Machine-learning estimates, not calculations

Calculations on the Mo–In complex (Mo_Hf–In_Hf) in polar orthorhombic hafnia (Pca2_1) with estimated HSE06 yield a pair binding energy (In_Hf′ + Mo_Hf′′′′′′ -> (In_Hf–Mo_Hf)′′′′′′′, energy released on pairing) of -0.59 eV. Calculations on the Pt–Pd complex (Pt_Si–Pd_Si) in c-silicon with ML-predicted HSE06 yield a pair binding energy (Pd_Si^{×} + Pt_Si^{•} -> (Pd_Si–Pt_Si)^{•}, energy released on pairing) of 1.1 eV. With surrogate HSE06, we obtain for the Sc–Pd complex (Sc_Si–Pd_C) in 4H-silicon carbide a pair binding energy (Fermi level in the middle of the gap, energy released on pairing) of 0.93 eV. Calculations on the Ta–S complex (Ta_Al–S_N) in w-aluminum nitride with ML-HSE06 yield a pair binding energy (S_N^{•} + Ta_Al^{••} -> (S_N–Ta_Al)^{•••}, energy released on pairing) of -1.29 eV. With ML-predicted HSE06, we obtain for the Cu–B complex (Cu_i–B_Ga) in wurtzite gallium(III) nitride (P6_3mc) a pair binding energy (B_Ga^{×} + Cu_i′ -> (B_Ga–Cu_i)′, energy released on pairing) of 1.18 eV.